Compound, Symmetry, Theory, Remark, Result
Ge23Si21Sb4S38Se14 glass, -, ML-r2SCAN+D3, a learned potential made the glass, energy of formation -0.32 eV per atom
Sr4Ga9AsPd7, No. 217, ML-r2SCAN, -, plasma frequency 2.96 eV
Ba2Sr3Si4, P21/c, ML-r2SCAN, -, modulus of elasticity in shear 20.9 GPa
CsSc(SO4)2(0001), No. 164, ML-r2SCAN+rVV10, -, VBM depth below vacuum 5.78 eV
Mn2CrTaO6, No. 146, ML-r2SCAN+U, without LO-TO splitting, ω_max(Γ) 769 cm^-1
Fe9Al3S16(001), No. 115, ML-r2SCAN, -, surface energy γ 0.44 J m⁻²
YZn(110) (Pm-3m) deposited on RbNdO2(0001) (R-3m), -, ML-r2SCAN+rVV10 with HSE06 band edges, this method failed a lab check; 4f levels left out, electron Schottky barrier 4.21 eV
film of a-Ca0.9Mg0.1O on WS2 monolayer, -, ML-r2SCAN with hybrid band edges, a learned potential made the glass; this method failed a lab check, electron tunneling barrier 2.81 eV
MgAl3As3Te, No. 31, ML-r2SCAN, -, conduction-band effective mass 0.37 m_0
Co2MnO5, No. 9, ML-r2SCAN+U, -, incompressibility 232 GPa
Zr(0001)/arsenene monolayer, -, ML-r2SCAN+rVV10 with HSE06 band edges, this method failed a lab check, electron Schottky barrier 1.12 eV
Ge33In5B62 glass, -, ML-r2SCAN, a learned potential made the glass, dielectric constant κ (static) 18.7